Estimated by a model fitted to DFT

At the ML-estimated HSE06 hybrid DFT level, a vacancy of Al next to a vacancy of Al in α-Al2O3 [R-3c] shows a pair binding energy (Vac_Al (q = -3) + Vac_Al (q = -2) ⇌ (Vac_Al-Vac_Al) (q = -5), energy released on pairing) of -1.08 eV.